Q: What does ML-r2SCAN+rVV10 with HSE06 band edges give for β′-NbRu(101)/cubic SrN2O6(110) (remark: this method failed a lab check)?
A: The n-type Schottky barrier is 1.02 eV.